Rough figures, taken from calculations and perturbed at random.

Based on approximate DFT-HSE06, the top of the highest hop in which the guest moves for the Ge–vacancy pair moving on the La sublattice in La₂O₃ (P-3m1, trigonal, hexagonal, charge state -2) (remark: The lowest form's or the saddle's largest moves, in the smaller cell and then in HSE06, add up to over 0.8 Å, so HSE06's value is less sure) is estimated at 1.9 eV.
For the MgSe₀.₃₇₅S₀.₆₂₅/CdTe₀.₃₁₂₅S₀.₆₈₇₅ heterojunction, pseudomorphic on InP(001), we find the approximate HSE06+SOC electron barrier from the first layer into the second to be about -1.35 eV.
[approximate PBE0] The metastable transition level above valence band (-1/-2) for Ga on Al's site in α-Al2O3 (R-3c) (remark: some electrons of Ga_Al(-2) may be the host's own) is 7.37 eV.
For a Li atom occupying a Ga lattice site paired with a Li atom occupying a Ga lattice site in β-Ga₂O₃ (C2/m, monoclinic), the binding energy (positive if they attract) (Li_Ga(0) + Li_Ga(0) → Li_Ga–Li_Ga(0)) at the approximate DFT-r2SCAN level of theory is about 1.33 eV.
With exchange and correlation described by approximate HSE06+SOC, the segregation energy from the bulk for Al substituting for Si in atomic plane 4 of the interface between amorphous Ti₀.₅₀(Si,Ge)0.50 and Si₀.₅Ge₀.₅ (site 1, coordinated by 1 Ge and 3 Si, sample 3) is -0.3 eV.
The approximate DFT-r2SCAN functional places the energy relative to the main interface site (in place of Si, in the interior of Si) for the Ge/Si(110) heterojunction with In on an interfacial Ge or Si site (1.59·10¹⁴ at./cm²) at 0.41 eV.
Within approximate r2SCAN (Ansatz, on a learned potential's structure, cutoff ev: 650, mesh ang: 32), the segregation energy per defect for the Ru (10-11) GB with interstitial O (site 1, 2× supercell) comes to -0.6 eV.
With exchange and correlation described by approximate DFT-HSE06, the top of the highest hop in which the guest moves for the Zn–vacancy pair moving on the Al sublattice in AlAs (F-43m, cubic, zinc-blende, charge state -4) (remark: The guest and the vacancy have formal charges of one sign, so they may repel, and be kept together only by the definition) is about 1.27 eV.
For the valence band offset (Ge less Si) of the Ge/Si(111) interface, approximate DFT-HSE06 yields 0.9 eV.
The table lists the approximate DFT-r2SCAN segregation energy (from the interior of GaN) for P in place of N at the interface of AlN on GaN(0001) (2.85×10¹⁴ per cm²) as -0.05 eV.
Approximate DFT-HSE06 | an oxygen divacancy in rhombohedral AlLaO₃ | metastable transition level above valence band (+3/+2) | about 3.58 eV
Method: approximate DFT-HSE06; property: top of the highest hop in which the guest moves; structure: the In–vacancy pair moving on the Zn sublattice in SeZn (F-43m, cubic, zinc-blende, charge state -1); value: 1.33 eV.
At the approximate DFT-r2SCAN level, the upper bound on the migration barrier (in all three dimensions) for Ge diffusing interstitially in GaInO₄Zn (P2/m, monoclinic, ordered crystalline, charge state +2) is 3.81 eV.
We consider a Ti atom occupying a Ga lattice site paired with a N atom occupying an O lattice site in beta-Ga₂O₃ (C2/m, monoclinic), for which the approximate DFT-r2SCAN lowest energy found relative to the nearest pair (charge 0, 3.48 Å apart) is about 0.7 eV.
Next is a vacancy on the La sublattice paired with a Hf atom occupying an Al lattice site in rhombohedral AlLaO₃ (R-3c, rhombohedral), where approximate DFT-HSE06 puts the transition level above valence band (-1/-2) at 0.3 eV.
Our approximate HSE06+SOC estimate of the electron barrier from the first layer into the second for GaAs0.125Sb0.875/In0.6875Ga0.3125As0.6875Sb0.3125 on GaAs0.1875Sb0.8125(001) is -0.57 eV.
For a (11-21) grain boundary in Ru with O in hole 2, approximate r2SCAN (Ansatz, on a learned potential's structure, mesh ang: 32) gives the segregation energy per defect as about -0.74 eV.
